# ML estimates for materials that may not exist

ML-r2SCAN run on CsAl2HO3(001) surface [Pmmn], from the bulk band edges finished: ionization energy = 3.7 eV
ML-HSE06 run on cadmium oxide(21-30) surface [P63mc], from the bulk band edges finished: ionization energy = 6.4 eV
ML-HSE06 run on CsAgYBr6(103) surface [C2], from the bulk band edges finished: ionization energy = 7.3 eV
ML-r2SCAN run on Ca6Si6HW2N9(10-4) surface [P21/c], from the bulk band edges finished: ionization energy = 3.3 eV
ML-HSE06 run on BaDyCuS3 [Cmcm], (130) surface, from the bulk band edges (remark: 4f levels left out) finished: ionization energy = 4.6 eV
ML-HSE06 run on CsLi6(BiO3)2F(100) surface [Pnma], from the bulk band edges finished: ionization energy = 5.2 eV
ML-r2SCAN run on C15H16N2(11-2) surface [P-1], from the bulk band edges finished: ionization energy = 5.3 eV
ML-HSE06 run on Mg8Si7CO24(113) surface [P-1], from the bulk band edges finished: ionization energy = 8.4 eV
ML-r2SCAN+rVV10 run on Ra2NiWO6(110) surface [Fm-3m], from the bulk band edges finished: ionization energy = 6.3 eV
ML-r2SCAN run on ZrGe7O16 [C2], (001) surface, from the bulk band edges finished: ionization energy = 9.2 eV
ML-r2SCAN run on SrZn(CO3)2(0001) surface [R-3], from the bulk band edges finished: ionization energy = 6.7 eV
ML-r2SCAN run on silver chromate(001) surface [Fddd], from the bulk band edges finished: ionization energy = 6.4 eV
ML-r2SCAN run on Rb2Zn(SeO3)2(10-11) surface [R-3m], from the bulk band edges finished: ionization energy = 5.4 eV
ML-HSE06 run on NiFe2PdO6(10-14) surface [R3], from the bulk band edges finished: ionization energy = 7.6 eV
ML-HSE06 run on BaSrZrSe4(10-3) surface [P21/m], from the bulk band edges finished: ionization energy = 5.2 eV
ML-r2SCAN run on Sr3CaCu4O8 [Pmmm], (010) surface, from the bulk band edges finished: ionization energy = 5.2 eV
ML-r2SCAN+rVV10 run on TeSO(30-1) surface [P21/m], from the bulk band edges finished: ionization energy = 5.9 eV
ML-r2SCAN run on silicon diphosphide(001) surface [C2/c], from the bulk band edges finished: ionization energy = 5.5 eV
ML-r2SCAN+rVV10 run on BaCdAsF(101) surface [P4/nmm], from the bulk band edges finished: ionization energy = 3.6 eV
ML-r2SCAN run on yttrium nitride(311) surface [Fm-3m], from the bulk band edges finished: ionization energy = 3.0 eV
ML-HSE06 run on LaCuSrSe3(101) surface [P21/m], from the bulk band edges finished: ionization energy = 5.8 eV
ML-r2SCAN+rVV10 run on GdAs3H6O6 [R-3], (12-32) surface, from the bulk band edges finished: ionization energy = 6.7 eV
ML-r2SCAN+rVV10 run on CaPb2F6(001) surface [P-1], from the bulk band edges finished: ionization energy = 6.6 eV
ML-HSE06 run on Mg2ZrO4(112) surface [Imma], from the bulk band edges finished: ionization energy = 7.2 eV